Machine-learning estimates, not calculations

Compound; System; Method; Result
4H-carborundum; aluminum–nitrogen defect pair (Al_Si–Nᵢ); surrogate HSE; binding energy of the complex ((Al_Si-Nᵢ) (q = -1) from Al_Si (q = -1) + Nᵢ (q = 0), > 0 is attractive) 0.29 eV
baddeleyite-type hafnium dioxide; beryllium–carbon defect pair (Be_Hf–C_O); estimated HSE; binding energy of the complex (Fermi level at the host's own trapped hole's level, > 0 is attractive) 1.84 eV